A fitted model's guesses for possibly hypothetical materials (not calculations).

With ML-r2SCAN+U, we obtain for F13 Fe2 Tl4 W1 (P2_1/c, No. 14) a hole effective mass mp* of 24.2 m_e.
Calculations on P-421m BaS3(001) on I-42d CuBS2(110) with ML-r2SCAN+rVV10 (remark: this method failed a lab check) yield a work per unit area to separate the interface into two free surfaces of 0.35 J m⁻².
With ML-r2SCAN+rVV10, we obtain for the (01-18) face of Lu1 Sc1 Te2 (R-3m, No. 166) a surface energy of 0.62 J m⁻².
Calculations on ErTeC2O7F7 (P21) with ML-r2SCAN+rVV10 (remark: 4f levels left out) yield a predicted energy gap of 3.83 eV.
With ML-r2SCAN+rVV10, we obtain for Au1 Ga1 Hg3 Mg8 Mo1 Te14 (P1, No. 1) an E_form of -0.57 eV per atom.
Calculations on the (0 0 1) face of ordered ZnTe0.5Se0.5 (I-42d, No. 122) (from the bulk band edges) with ML-HSE06 yield an IP of 5.61 eV.
Calculations on the point defect Ba_Bi in Ba3 Bi2 (P-3m1, No. 164) with ML-r2SCAN with HSE06 band edges (remark: further charges may be stable) yield a trap level Et − Ev (+1/0) of 0.57 eV.
With an ML model of a dielectric-dependent hybrid + spin-orbit coupling, we obtain for the β-Al1.25In0.5Ga0.25O3–β-Al0.5In0.25Ga1.25O3 heterointerface, pseudomorphic on β-Al1.25Ga0.75O3(−201) (remark: this method failed a lab check) a CBO (β-Al0.5In0.25Ga1.25O3 − β-Al1.25In0.5Ga0.25O3) of -0.29 eV.
Calculations on the (11-20) surface of RbInO2 (P-62c) (from the bulk band edges) with ML-r²SCAN yield an IP of 4.25 eV.
With ML-r2SCAN+rVV10 with HSE06 band edges, we obtain for the point defect I_Se in S4 Se15 W7 Zn5 (P6_3/mmc, No. 194) (remark: further charges may be stable) a trap level Et − Ev (+1/0) of 1.29 eV.
Calculations on Sr0.5Pb0.5Zr0.75Ti0.25O3/La0.5Y0.5ScO3 on AgTaO3(001) with an ML model of a dielectric-dependent hybrid + spin-orbit coupling (remark: this method failed a lab check) yield a VBO (Sr0.5Pb0.5Zr0.75Ti0.25O3 − La0.5Y0.5ScO3) of 0.92 eV.
With ML-r2SCAN with hybrid band edges, we obtain for amorphous Si1O1.22N0.52 on monolayer MoTe2 (remark: a learned potential made the glass; this method failed a lab check) a CBO (Si1O1.22N0.52 − MoTe2) of 2.07 eV.
With ML-HSEsol, we obtain for Mg2 S1 Se2 Te2 (P3, No. 143) an E_form of -0.78 eV per atom.
With ML-r2SCAN with HSE06 band edges, we obtain for the point defect Br_i in Br4 Ca1 K2 (Cmmm, No. 65) (remark: further charges may be stable) an acceptor ionization energy (0/-1) of 2.13 eV.
Calculations on amorphous B0.71Si0.24P0.05O1.67 with ML-r2SCAN with HSE06's shift (remark: a learned potential made the glass; this method failed a lab check) yield a predicted optical band gap (Tauc) of 7.99 eV.
With ML-r2SCAN+D3, we obtain for amorphous As6Ge32S18Se44 (remark: a learned potential made the glass) a predicted band gap excluding tail states of 1.73 eV.